Approximate values: calculated results with some random noise added.

We report the approximate DFT-r2SCAN band line-up shift (Si0.5Ge0.5 minus Si) for the Si0.5Ge0.5/Si(001) heterojunction with C on an interfacial Ge or Si site (1.69×10¹⁴ per cm²) (remark: the alloy is an ordered stand-in) as 0.01 eV.
At the approximate DFT-r2SCAN level, the ΔG_seg (bulk → GB) for Au with S in solid solution (600 K) is about -0.7 eV.
Going by approximate DFT-HSE06, the pairing energy (neutral pair from neutral constituents, positive = bound) for a nearest-neighbor Ca(Al)–Mg(Al) pair in AlN should be 0.44 eV.
Method: approximate HSE06 + SOC; property: conduction-band edge of In0.0625Al0.9375As0.5625P0.4375 above that of GaP; structure: GaP/In0.0625Al0.9375As0.5625P0.4375 on GaP(001); value: -0.5 eV.
The short answer is that the approximate r2SCAN+rVV10 work of separation for Y2O3(110) (Ia-3) on a PbS(110) (Fm-3m) substrate is about 0.99 J/m².
